MnPdB(210) slab (No. 62)
functional: ML-RPBE
RPBE ΔE$_{ads}$(*C): 2.36 eV

Ge$_{3}$OAs$_{3}$(110) slab (No. 217)
functional: ML-RPBE
RPBE E$_{ad}$(CO): -0.23 eV

HgPtLi(001) slab (No. 38)
functional: an ML model of the study of adsorption in HSE06+D4 (starting from r2SCAN+rVV10's structures)
ΔE$_{ads}$(CO) at the HSE06-D4 level: -1.68 eV

Sn$_{3}$Ni$_{4}$Mg$_{9}$Y$_{2}$(10$\bar{1}$1) slab (No. 186)
functional: ML-RPBE
RPBE ΔE$_{ads}$(*H): -0.63 eV

CoYC(010) slab (No. 63)
functional: ML-RPBE
RPBE ΔE$_{ads}$(*H): -0.65 eV

Th$_{4}$LaN$_{5}$(001) slab (No. 87)
functional: an ML model of the study of adsorption in HSE06+D4 (starting from r2SCAN's structures)
adsorption energy ΔE_O calculated with HSE06+D4: -1.98 eV

Tm2C3Sn4 (P21/c), (100) surface
functional: ML-RPBE
RPBE ΔE$_{ads}$(*O): -0.14 eV

VHf4Mo3 (Pmmm), (001) surface
functional: ML-RPBE
RPBE ΔE$_{ads}$(*O): -2.66 eV

CuRu$_{3}$Ce$_{2}$(0001) slab (No. 166)
functional: ML-RPBE
RPBE ΔE$_{ads}$(*C): 1.54 eV

UPu2S5 (Pnma), (101) surface
functional: ML-RPBE
RPBE ΔE$_{ads}$(*Cl): -1.34 eV

CrAlTi$_{8}$N$_{10}$(10$\bar{1}$1) slab (No. 183)
functional: ML-r2SCAN
DFT-r2SCAN adsorption energy of atomic chlorine: -2.56 eV

Rh3InO (Pm-3m), (100) surface
functional: ML-r2SCAN
DFT-r2SCAN adsorption energy of atomic fluorine: -0.27 eV